Surrogate-model predictions

We ran ML-predicted DFT-HSE06 on the B–N complex (B$_{Si}$–N$_{i}$) in 4H-SiC and found that its binding energy of the complex (> 0 is attractive) for B$_{Si}^{×}$ + N$_{i}^{••}$ → (B$_{Si}$-N$_{i}$)$^{••}$ is 2.97 eV.
When the Si–vacancy complex (Si$_{O}$–V$_{O}$) in monoclinic HfO$_{2}$ is calculated with ML-estimated DFT-HSE06, the binding energy of the complex (> 0 is attractive) for neutral pair from neutral constituents is 3.61 eV.
When the I–Si complex (I$_{O}$–Si$_{Zr}$) in baddeleyite (ZrO$_{2}$) is calculated with surrogate DFT-HSE06, the binding energy of the complex (> 0 is attractive) for I$_{O}^{•}$ + Si$_{Zr}^{×}$ → (I$_{O}$-Si$_{Zr}$)$^{•}$ is 1.62 eV.
When the Cl–Zn complex (Cl$_{N}$–Zn$_{Al}$) in Al1 N1 is calculated with ML-DFT-HSE06 (remark: shallow levels aren't counted), the (-/+) thermodynamic transition level below the conduction band edge is 0.36 eV.